These notes report only estimates from a machine-learned model of what the named methods would give, not calculations or measurements. Some random noise has been added.

Question: For one C atom in an interstitial position added to a monovacancy with four Ga substituted in its first shell in diamond-cubic germanium (remark: all defects neutral), what is the incremental interstitial binding energy in ML-HSE? Answer: about 5.1 eV.
The predicted E_b (neutral pair from neutral constituents, energy released on pairing) for the Mg-Cu pair (Mg_Ge–Cu_i) in α-Ge, using ML-HSE, is about 1.52 eV.
For a Nb-on-Si substitution neighboring a Ni-on-Ge substitution (Nb_Si–Ni_Ge) in zinc-blende Si₀.₅Ge₀.₅ (ordered arrangement of the alloy atoms), the binding energy (positive if they attract) (between neutral defects) at the ML-HSE level of theory is 1.8 eV.
Method: ML-HSE; property: attachment energy (one extra neutral interstitial joining a neutral cluster, positive if bound); structure: B at an interstitial site trapped by a dopant-vacancy complex of composition GaV in Si; value: 6.5 eV.
When Ti on Si's site next to interstitial Al in diamond cubic Si (Fd-3m) is treated with ML-HSE, the binding energy for neutral pair from neutral constituents (energy released on pairing) is 1.55 eV.
If ML-HSE is used for the F_Ge–Co_i complex in zinc blende Si0.5Ge0.5 (F-43m, long-range-ordered alloy), the resulting binding energy (energy released on pairing) for neutral defects is 2.8 eV.
Result for interstitial F next to interstitial Ti in diamond-cubic Ge (Fd-3m), ML-HSE level, binding energy Eb (isolated defects minus complex) for neutral defects: about 1.32 eV.
Turning to the complex formed by a Sc-on-Ge substitution and Nb in an interstitial position (Sc$_{Ge}$–Nb$_{i}$) in zincblende Si$_{0.5}$Ge$_{0.5}$ (alloy with ordered site occupancy), the ML-HSE binding energy E$_{b}$ (isolated defects minus complex) for neutral pair from neutral constituents amounts to about 1.9 eV.
Within ML-HSE, the binding energy of the complex (positive = bound) for neutral defects for the complex formed by Mo on a lattice site and the Cu interstitial in silicon comes to 1.69 eV.
The ML-HSE result for the interstitial trapping energy of the Zr interstitial trapped by a cluster of two Al substituted next to a vacancy in silicon-I (remark: all defects neutral) is 2.0 eV.
ML-HSE binding energy (positive if they attract) (between neutral defects) for a pair made of Pd at an interstitial site and Li at an interstitial site in zinc-blende Si0.5Ge0.5 (ordered alloy phase): 0.84 eV.
Q: What is the ML-HSE binding energy (positive if they attract) (between neutral defects) for a nearest-neighbor Y_{Si}–Cr_{Si} pair in elemental silicon-I? A: 2.7 eV.
For a system consisting of Ta in an interstitial position paired with Zr in an interstitial position in Ge (germanium), the ML-HSE E_bind for neutral pair from neutral constituents (energy released on pairing) is about 1.6 eV.
What does ML-HSE give for the binding energy for neutral pair from neutral constituents (positive means attraction) of C on Ge's site next to interstitial S in zinc-blende SiGe (F-43m, an ordered alloy)? 0.83 eV.
According to ML-HSE, the binding energy of the added interstitial for a complex of one vacancy and three P on adjoining lattice sites in Si (elemental silicon) after capturing the Mo_i defect (remark: all defects neutral) equals about 2.7 eV.
Result for a vacancy whose nearest neighbours include one P and one Se in diamond-cubic Ge (Fd-3m), ML-HSE level, total binding energy (neutral cluster relative to all its separate neutral parts, positive if bound): 3.7 eV.
